Estimates from a network trained on simulations for real and hypothetical materials (not simulated directly):

| Crystal | Space group | Method | Static permittivity |
|---|---|---|---|
| BaYCuSeS2 | Cmcm | ML-DFT-r2SCAN | 14.1 |
| ThRhSb | F-43m, no. 216 | ML-r2SCAN+rVV10 | 25.3 |
| NiInAlO4 | P2221 | ML-r2SCAN+U, with HSE06's ε∞ | 9.8 |
| Ca(OH)2-II | - | ML-DFT-r2SCAN | 9.7 |
| BaLu2Se4 | Cccm | ML-r2SCAN and r2SCAN+rVV10 | 13.9 |
| CaNb6Ge2O18 | Pmm2, no. 25 | ML-r2SCAN and r2SCAN+rVV10 | 70 |
| Mg8ZrSn7N16 | P1, no. 1 | ML-DFT-r2SCAN | 9.9 |
| Ga8C4SeS3 | I4/mmm, no. 139 | ML-DFT-r2SCAN | 19.5 |
| Fe3O2F4 | Pm, no. 6 | ML-r2SCAN+U and HSE06 | 12.9 |
| KSb(AsO4)2 | R-3, no. 148 | ML-DFT-r2SCAN | 8.1 |
| Gd3GaO6 | Cmc2_1, no. 36 | ML-r2SCAN0 | 13.6 |
| BaAg2S2 | I-42d | ML-DFT-r2SCAN | 16.7 |
| Ga2GeS4F2 | Pc, no. 7 | ML-DFT-r2SCAN | 7.7 |
| YScS3 | R-3m | ML-r2SCAN and r2SCAN+rVV10 | 15.7 |
| TlCo2PtO6 | Cmcm, no. 63 | ML-r2SCAN+U and HSE06 | 10.9 |
| Ag5ClF4 | I4/m, no. 87 | ML-DFT-r2SCAN | 12.1 |